Machine-learning estimates, not calculations

According to surrogate r2SCAN+rVV10, NaCl-type neodymium monotelluride (100) with an orthorhombic Cu2SnTe3(010) overlayer has a work of separation W_sep of 0.8 J m⁻².
According to surrogate r2SCAN+rVV10, NaCl-type indium monotelluride (111) with an orthorhombic Ir2Si(001) overlayer has a work of separation W_sep of 2.2 J m⁻².
At the surrogate r2SCAN+rVV10 level, cubic yttrium dihydride (110) with a cubic cobalt disilicide (110) overlayer shows a work of separation W_sep of 2.4 J m⁻².
According to surrogate r2SCAN+rVV10, P63/mcm Hf5Ge3(10-11) on I4/mcm Ta2Ni(101) has a work of separation W_sep of 4.1 J m⁻².
According to surrogate r2SCAN+rVV10, orthorhombic disilicon dinitride oxide (110) with an orthorhombic red lead (100) overlayer has a work of separation W_sep of 1.6 J m⁻².
At the surrogate r2SCAN+rVV10 level, Fm-3m RbF(100) on Pca21 Bi2MoO6(100) shows a work of separation W_sep of 0.5 J m⁻².
At the surrogate r2SCAN+rVV10 level, orthorhombic Ta5B6(010) with a rhombohedral nickel(II) sulfide (11-20) overlayer shows a work of separation W_sep of 3.2 J m⁻².
At the surrogate r2SCAN+rVV10 level, hexagonal Al5C3N(0001) with an α-Al(111) overlayer (remark: this method failed a lab check: work of separation) shows a work of separation W_sep of 0.9 J m⁻².